SnS in Fm-3m, interstitial tin diffusion, ion charge: 2, path: the easiest | ML-r2SCAN+rVV10 on a learned potential's paths | migration barrier 0.39 eV
CaPtSi3 in I4mm, interstitial silicon diffusion, path: the easiest | ML-r2SCAN on a learned potential's paths | migration barrier 0.21 eV
Nb4Co2Te3O9 in I-4c2, oxygen vacancy diffusion, ion charge: -2, path: the easiest | ML-HSE06 on a learned potential's paths | migration barrier 1.21 eV
ScIn3S6 in P-31c, indium vacancy diffusion, ion charge: 1, path: the easiest | ML-r2SCAN on a learned potential's paths | migration barrier 1.03 eV
InGaS2 in C2/c, In migration by the interstitial mechanism, charge: 1, path: the easiest | ML-HSE06 on a learned potential's paths | migration barrier 0.39 eV
YCu3O6 in C2/c, Cu migration by the vacancy mechanism, charge: 2, path: the easiest | ML-HSE06 on a learned potential's paths | migration barrier 1.50 eV
PdPtTe in C2/m, platinum vacancy diffusion, path: the easiest | ML-r2SCAN on a learned potential's paths | migration barrier 1.58 eV
Bi3GaO6 in P2_1/c, gallium vacancy diffusion, ion charge: 3, path: the easiest | ML-HSE06 on a learned potential's paths | migration barrier 2.30 eV
WAl5 in P6_322, aluminum vacancy diffusion, path: the easiest | ML-r2SCAN on a learned potential's paths | migration barrier 0.64 eV
Y2RhMg3 in P6_3/mmc, interstitial magnesium diffusion, path: the easiest | ML-r2SCAN on a learned potential's paths | migration barrier 0.27 eV
BiYS3 in R3c, interstitial yttrium diffusion, ion charge: 3, path: the easiest | ML-r2SCAN on a learned potential's paths | migration barrier 1.76 eV
ordered ZnSe0.25Te0.75 in P-43m, interstitial tellurium diffusion, path: the easiest | ML-r2SCAN on a learned potential's paths | migration barrier 0.25 eV
LaPt4Al12 in Im-3, interstitial aluminum diffusion, path: the easiest | ML-r2SCAN on a learned potential's paths | migration barrier 0.87 eV
C2H13B11KNO in C2/m, interstitial nitrogen diffusion, ion charge: 1, path: the easiest | ML-HSE06 on a learned potential's paths | migration barrier 0.87 eV
Ba15Ta7V4N7O30 in C2/c, N migration by the vacancy mechanism, charge: 2, path: the easiest | ML-r2SCAN on a learned potential's paths | migration barrier 2.41 eV
Y3BeBS7 in P6_3, interstitial sulfur diffusion, path: the easiest | ML-r2SCAN on a learned potential's paths | migration barrier 0.35 eV